Estimates, from a fitted model

ML-estimated hardness [gigapascals]
Lu2Ge: 4.56
Y3Zn4Si2Pt2: 6.2
Ca0.7Eu3.3In3Ge4: 2.86
PrNbHo2O7: 8.6
SrMgAl3 (I-4m2, #119): 4.34
LaGe3 (Pm-3m, #221): 2.09
BaCaSi: 1.90
KCuZr0.99Hf0.01S3: 2.23
SmEuAgS3: 1.88
Al1.008V0.97Si0.042Ni1.98: 5.5
Rb2LaCl5 (Pnma, #62): 0.61
Ni0.9Cr0.1: 1.75
Fe2.01Mn0.03Ru2.086Mo0.894O8: 8.7
Ga5Nb3: 5.6
Sc3Ag4Ge4: 4.12
Na5CuO4: 3.13